Values estimated by a neural network for known or invented materials.

Crystal	Symmetry	Method	Spin-splitting coefficient α_CB [eV Å]
Y6Mg3O2N2Se6F2	P-1	ML-r2SCAN + spin-orbit coupling	0.0000
Er2AlRhH6	P-3m1	ML-r2SCAN + spin-orbit coupling	0.0000